ML-HSE06 predicts that C12H15N3O [P-1] has a predicted band gap of 3.96 eV.
ML-HSE06 gives MgMnCr2Te6 [R3] a predicted band gap of 0.00 eV.
ML-HSE06 gives Ba2Pb [Fm-3m] a predicted band gap of 0.29 eV.
ML-HSE06 gives AgPd2Te3 [P-3m1] a predicted band gap of 0.00 eV.
ML-HSE06 gives CsK2AcF6 [P-1] a predicted band gap of 7.57 eV.
ML-HSE06+D3 predicts that Ba3Ga2Te6 [R-3] has a predicted band gap of 1.92 eV.
ML-HSE06 gives Rb4Na2PdGe2O8 [P-1] a predicted band gap of 3.93 eV.
ML-HSE06 predicts that CsEuMo2O8 [Pccm] has a predicted band gap of 3.45 eV.
ML-HSE06 gives Ca6ScO8 [Fm-3m] a predicted band gap of 0.00 eV.
ML-HSE06 predicts that Hf5O9S [Pca21] has a predicted band gap of 3.44 eV.
ML-HSE06 gives Ge3Te2S6 [Cccm] a predicted band gap of 0.96 eV.
ML-DD-r²SCANH gives Ba3Al2Si3O12 [Ia-3d] a predicted band gap of 7.36 eV.
ML-HSE06 gives K3TaO4 [P2/c] a predicted band gap of 5.50 eV.
ML-HSE06 gives MgZrCrAl [F-43m] a predicted band gap of 0.00 eV.
ML-HSE06 predicts that V6AlGe [P-43m] has a predicted band gap of 0.00 eV.
ML-HSE06 predicts that NiCoP2S6 [C2] has a predicted band gap of 2.75 eV.
ML-HSE06 gives K4SnSiS6 [P1] a predicted band gap of 3.59 eV.
ML-HSE06+D3 predicts that CuInGeTe4 [C2] has a predicted band gap of 0.89 eV.
ML-HSE06 predicts that Y5Nb3O12 [Cmcm] has a predicted band gap of 1.64 eV.
ML-G0W0 with spin-orbit coupling gives K8Sr9Th2Zn3O20 [I4/mmm] a predicted band gap of 4.44 eV.
ML-HSE06 gives Ac2FeMoO6 [P4/mmm] a predicted band gap of 1.05 eV.
ML-HSE06 predicts that RbCs3(SeS)(CO3) [P3m1] has a predicted band gap of 2.98 eV.
ML-HSE06 predicts that Cr2BiSb3I18 [P-1] has a predicted band gap of 1.74 eV.
ML-DD-RSH-CAM predicts that Zn2BeSi2O7 [C2] has a predicted band gap of 8.01 eV.